Approximate values from a learned model.

[ML-HSE06] orthorhombic Sn₃Ge₂IrO₁₀ [Cmcm, no. 63], Al replacing Ge (Al_Ge) (remark: further charges may be stable): trap level Et − Ev (-1/0) = 0.2 eV
[ML-r²SCAN] hexagonal neodymium copper scandium sulfide (Nd₃CuScS₇) [P6₃, no. 173], (10-10) face: ΔE_C* (r2SCAN) = 3.8 eV
[ML-r2SCAN with hybrid band edges] Ca₀.₉Sc₀.₁O₁.₀₅/4H-SiC interface (remark: a learned potential made the glass; this method failed a lab check): conduction band offset (Ca₀.₉Sc₀.₁O₁.₀₅ relative to 4H-SiC) = -0.5 eV
[ML-r2SCAN+rVV10] Al-Ta-La-O glass (cation ratio Al:Ta:La = 59:24:17) (remark: a learned potential made the glass): Young's modulus of elasticity = 115 GPa
[ML-r2SCAN+rVV10] Ta-B-O glass (cation ratio Ta:B = 72:28) (remark: a learned potential made the glass): Young's modulus of elasticity = 80 GPa
[ML-r2SCAN with HSE06 band edges] triclinic ordered Hf₀.₂₅Ti₀.₇₅S₂ [P1, no. 1], S vacancy (V_S) (remark: further charges may be stable): trap level Et − Ev (-1/0) = 1.0 eV
[ML-r2SCAN+rVV10] 2H-AgAlO₂ (10-10)/orthorhombic AgCu₂PS₄ (010) (remark: this method failed a lab check): ideal work of separation (W_sep) = 0.6 J/m^2
[ML-r²SCAN] triclinic C₁₅H₁₃ClN₄O₂ [P-1, no. 2]: ε_inf = 3.1